| compound | space group | functional | ΔEf [eV/atom] |
|---|---|---|---|
| NaAgFe2S4 | C2 | ML-r2SCAN | -0.66 |
| Na2Cd3Ir3F20 | P21/c | ML-r2SCAN | -2.14 |
| Tl2V2Zn2Fe7O20 | P21 | ML-r²SCAN+U | -1.69 |
| NiHfTe2 | P-6m2 | ML-r²SCAN+rVV10 | -0.59 |
| Bi11Ti12O44(PO4) | C2 | ML-r²SCANh | -2.32 |
| Sc2Ti5Mg12N | R-3m | ML-r2SCAN | -0.18 |
| TlNp2F8 | C2/m | ML-r2SCAN | -3.72 |
| Y4IrGa12 | Im-3m | ML-r2SCAN | -0.65 |
| Fe3Pd8 | I4/mmm | ML-r2SCAN | -0.16 |
| Sm2Mo2C3 | C2/m | ML-r2SCAN | -0.37 |
| Li2CeBr6 | P-31m | ML-r²SCAN+rVV10 | -1.75 |
| FrZr2Sb2N | P4/mmm | ML-r2SCAN | -1.01 |
| CaYScO4 | I4mm | ML-r2SCAN | -3.59 |
| TbNiIn | P-62m | ML-r2SCAN | -0.56 |
| Rb3Cu5TeO9 | P21 | ML-r²SCAN+U+rVV10 | -1.11 |
| La21MgAgB15 | P2 | ML-PBEsol | -0.23 |